Machine-learning estimates, not calculations

ML-r2SCAN+rVV10 predicts that orthorhombic Cu3Sn (021)/hexagonal TaB2 (10-11) has a work of separation of 2.2 J/m².
ML-r2SCAN+rVV10 predicts that orthorhombic Nb3B4 (001)/orthorhombic AuSn4 (010) has a work of separation of 2.56 J/m².